Predictions of a model fitted to DFT for materials that may not exist (not first-principles results).

[ML-DFT-HSE06] Li2NiCoO4 in Ibam, orthorhombic: ε_inf = 5.74
[ML-DFT-r2SCAN] Ca3(AlO3)(OH)3 in P63/m, hexagonal: ε_inf = 2.94
[ML-DFT-HSE06] Sr3TeO4Br2 in Amm2, orthorhombic: ε_inf = 3.33
[ML-DFT-r2SCAN] Cs2CaMgSe3 in Cm: electronic dielectric permittivity εel (r2SCAN meta-GGA) = 3.82